Surrogate-model predictions

[surrogate HSE06] monoclinic HfO2 in P21/c, Sc on Hf's site next to interstitial Ni: complex binding energy with E_F at the conduction band's bottom = -0.07 eV